Estimates, from a fitted model

Columns: ML-estimated lattice thermal conductivity [W/(m K)]; ML-estimated Debye temperature [K]; ML-estimated Young's modulus [GPa]
Ta0.7857V0.0243CoSb is 2.87 325 187
Ca5In2Sb6As is 0.92 229 59
PdP2S6 is 5.9 205 27.8
FeAgSb is 1.56 224 82
K6TlSb4 is 0.422 159 21.8
Ca0.98Fe4Sb10.872As1.208 (Im-3) is 1.62 297 128
Ba5B2Sb6 is 0.83 172 41.9
CuIn0.08Al0.92Te2 is 4.95 226 61
TaTiSn is 6.5 260 151
Al0.8In0.2As is 19.2 348 97
ScCuSe2 is 1.78 254 81
Ca0.828Eu0.092Cu4Sb12.04 is 1.07 220 70
Ge0.707TeSn0.303 (R3m) is 1.29 190 42.8
EuGe2Ru2 is 5.6 263 135
NaMgP is 2.90 432 63
Cd5As3 is 0.67 184 51
Al2ScPt5 is 3.49 298 225
YbZn2Bi1.84As0.16 is 1.97 167 52
InCu0.5Ag0.5Te2 is 2.01 175 45.0